| compound | symmetry | theory | remark | result |
|---|---|---|---|---|
| Ba₀.₅Ca₀.₅Hf₀.₂₅Sn₀.₇₅O₃/AgTaO₃ interface, coherently strained to (001)-oriented AgTaO₃ | - | an ML model of a dielectric-dependent hybrid+SOC | this method failed a lab check | conduction band discontinuity ΔE_c (positive if higher in AgTaO₃) -0.9 eV |
| hexagonal CaGeB₂C₇ | P6/mmm | ML-DFT-r2SCAN | - | estimated energy gap 0.0 eV |